Surrogate-model predictions

Calculations on a silicon antisite on the hafnium site next to an aluminum-on-hafnium substitution (SiHf–AlHf) in zircon-type HfO4Si with surrogate HSE06 (remark: shallow levels aren't counted) yield a (0/-) level relative to the valence band maximum of 1.13 eV.